| compound | symmetry | case | functional | remark | result |
|---|---|---|---|---|---|
| Ti2Ca3O7 | I4/mmm | - | ML-r²SCANh | - | high-frequency dielectric constant 4.67 |
| C16H18 | C2/c | (100) surface, from the bulk band edges | ML-r2SCAN | - | E_vac − E_VBM 4.85 eV |
| Al3AuW2(0001) | P6_3/mmc | - | ML-r²SCAN+rVV10 | - | E_vac − EF 4.58 eV |
| cubic NbN(100) on a cubic BaTe(100) substrate | - | - | ML-r²SCAN+rVV10 with HSE06 band edges | this method failed a lab check | n-type SBH 0.24 eV |
| CeRb3F7 | Cm | - | ML-r2SCAN | - | CBM effective mass 48 m0 |
| junction between GaSb and Hg0.125Cd0.875Te, strained to In0.75Al0.25As (110) | - | - | ML-HSE06 + SOC | this method failed a lab check | valence band offset ΔEv (positive if lower in Hg0.125Cd0.875Te) 0.40 eV |
| CdBrCl | P21/m | - | ML-r²SCAN+rVV10 | - | mh 1.72 m0 |
| C12H13CdNO6S2 | P2_1 | - | ML-r²SCAN+rVV10 | - | CBM effective mass 6.3 m0 |